Output of a DFT surrogate for materials that may not exist (not calculations)

[ML-HSE06+SOC] MgTe/ZnCdTe (25% Zn), coherently strained to (110)-oriented CdSe0.0625Te0.9375 (remark: this method failed a lab check): hole barrier from the first layer into the second = -0.7 eV
[ML-HSE06+SOC] In0.25Al0.5625Ga0.1875As/Al0.6875Ga0.3125P0.875Sb0.125 on GaAs(001) (remark: this method failed a lab check): hole barrier from the first layer into the second = 0.2 eV
[ML-HSE06+SOC] In0.3125Ga0.6875Sb/InP on InAs(001) (remark: this method failed a lab check): hole barrier from the first layer into the second = 1.0 eV
[ML-HSE06+SOC] InGaSb (18.75% In)/Al0.1875Ga0.8125As0.125Sb0.875, coherently strained to (001)-oriented GaAs (remark: this method failed a lab check): hole barrier from the first layer into the second = 0.3 eV
[ML-HSE06+SOC] InGaAs (12.5% In)/ZnSe, coherently strained to (001)-oriented ZnSe (remark: this method failed a lab check): hole barrier from the first layer into the second = 1.0 eV
[ML-HSE06+SOC] SiGe (21.875% Ge)/Ge, coherently strained to (110)-oriented Ge (remark: this method failed a lab check): hole barrier from the first layer into the second = -0.5 eV
[ML-HSE06+SOC] InGaAs (68.75% In)/Cd0.9375Mg0.0625S0.3125Se0.6875, coherently strained to (001)-oriented GaAs (remark: this method failed a lab check): hole barrier from the first layer into the second = 1.0 eV
[ML-HSE06+SOC] InGaN (25% In)/AlGaN (6.25% Al), coherently strained to (0001)-oriented GaN (remark: this method failed a lab check): hole barrier from the first layer into the second = 0.3 eV